Within ML-r2SCAN+rVV10 with HSE06 band edges, Ti replacing Hg (TiHg) in CdHgTeSe [R3m] (remark: further charges may be stable) is found to have a transition level above valence band (0/-1) of 0.63 eV.

Within ML-r²SCAN, the interchange of one Fe atom and one Si atom in triiron silicide (Fe3Si) [P63/mmc] (charge: 0) is found to have an energy to exchange two nearby atoms of 1.10 eV.

the hexagonal MoP(10-11)/cubic PbF2(111) interface was studied in ML-r2SCAN+rVV10 (remark: this method failed a lab check), where its work of separation equals 0.95 J/m².

Within ML-r2SCAN+rVV10 with HSE06 band edges, N replacing S (NS) in AuPS4 [P-1] (remark: further charges may be stable) is found to have a transition level above valence band (+1/0) of 0.30 eV.